Estimates from a network trained on simulations for known or invented materials.

KTaO₃/LaSc₀.₅Al₀.₅O₃ heterostructure, coherently strained to (001)-oriented BiGaO₃ by an ML model of a dielectric-dependent hybrid with spin–orbit coupling (remark: this method failed a lab check) → valence band offset E_v(KTaO₃) − E_v(LaAl₀.₅Sc₀.₅O₃) -0.2 eV
non-crystalline Zr₂₁.₈K₁₃.₆P₂.₉Na₂.₉O₅₈.₉ by ML-r²SCAN (remark: a learned potential made the glass) → low-frequency dielectric constant 14
non-crystalline antimony-tellurium-selenium (12 at.% Sb, 5 at.% Te and 83 at.% Se) by ML-HSE (remark: a learned potential made the glass) → predicted band gap excluding tail states 1.7 eV
amorphous Sn49In47Zn4 oxide by ML-r²SCAN (remark: a learned potential made the glass) → low-frequency dielectric constant 15
orthorhombic La₂Pd₇PtSr₃ (space group Pmc2₁) by ML-r²SCAN → free-carrier plasma frequency 2.3 eV
Tl-doped W at 500 K by ML-r²SCAN → Gibbs energy of GB segregation -1.9 eV
orthorhombic As₃Cs₂SrTe₇ (space group Cmc2₁) by ML-HSE → predicted E_gap 0.1 eV
orthorhombic Mg₃Ru₂S₇ (space group Ccce) by ML-r²SCAN → shear modulus G 47 GPa
wurtz-stannite Ag₂CdS₄Si by ML-HSE06+D3 → predicted E_gap 2.3 eV
Sr3Nb2O8 (space group C2/c), (010) surface by ML-r2SCAN+rVV10 → surface energy σ 0.9 J/m2
Nb on InGaP2(001) by ML-r²SCAN → interfacial energy -0.7 J/m2
non-crystalline germanium-selenium-sulfur (17 at.% Ge, 37 at.% Se and 46 at.% S) by ML-r²SCAN (remark: a learned potential made the glass) → low-frequency dielectric constant 6.1
Ca₂N bilayer by ML-r2SCAN+rVV10 (remark: this method failed a lab check) → energy per unit area required to separate the layers 0.50 J/m2
orthorhombic GaO₃Y (space group Ibca), oxygen vacancy (V_O) diffusion, ion charge: -2, path: the easiest by ML-r2SCAN on a learned potential's paths → E_m 0.8 eV
cubic CaPd (space group Pm3̄m) by ML-GGA-PBEsol → room-temperature resistivity 7 μΩ-cm
Pd(111)/CaTiO₃(100) by ML-r2SCAN+rVV10 with HSE06 band edges → Φ_Bn 0.6 eV